Surrogate-model predictions

With ML-estimated HSE06, we obtain for a complex of Y on the Zr sublattice and the O_i defect at nearest-neighbour separation in Hf0.5Zr0.5O2 in hafnia's polar orthorhombic form, with Hf and Zr in alternate (001) planes (remark: shallow levels aren't counted) a transition level below conduction band (+1/-1) of 4.43 eV. With ML-predicted HSE06, we obtain for a complex of an Al atom occupying a Si site and an extra, interstitial Cl atom in 4H-SiC (P63mc) (remark: shallow levels aren't counted) a transition level below conduction band (0/-2) of 0.25 eV.